Machine-learning estimates for possibly hypothetical materials

| Compound | Space group | Case | Method | Remark | Result |
|---|---|---|---|---|---|
| Zn(0001) on AlN(10−10) (wurtzite structure) | - | - | ML-r²SCAN+rVV10 | this method failed a lab check | ideal work of separation (W_sep) 1.44 J m-2 |
| MnCd8SnTe10 | Pca21, no. 29 | (001) facet | ML-r²SCAN | - | valence band maximum below the vacuum level 5.15 eV |
| cubic GaSb(110) grown on rhombohedral Bi(0001), lattice match 4 | - | - | ML-r²SCAN+rVV10 | this method failed a lab check | separation work 0.39 J m-2 |
| Ti(0001)–Sn-terminated 211 MAX-structured Zr2SnC(0001) interface | - | - | ML-r²SCAN+rVV10 | this method failed a lab check | ideal work of separation (W_sep) 3.59 J m-2 |
| ZnS0.125Se0.875/Hg0.3125Zn0.6875S0.75Te0.25 on Ge(110) | - | - | ML-HSE06+SOC | this method failed a lab check | valence band offset (ZnS0.125Se0.875 relative to Hg0.3125Zn0.6875S0.75Te0.25) -0.37 eV |
| hexagonal LaSeF(10-10) grown on tetragonal PbBrF(001) | - | - | ML-r²SCAN+rVV10 | this method failed a lab check | separation work 0.30 J m-2 |
| Ca3MgAs2Cl2 | P-1, no. 2 | - | ML-r²SCAN+rVV10 | - | isotropic average of the lattice thermal conductivity tensor at 300 K without isotopic disorder (phonon Boltzmann equation, r2SCAN meta-GGA) 1.74 W/(m·K) |
| SiAsSe | C2/m, no. 12 | N_Se center | ML-HSE | further charges may be stable | acceptor ionization energy (0/1-) 0.52 eV |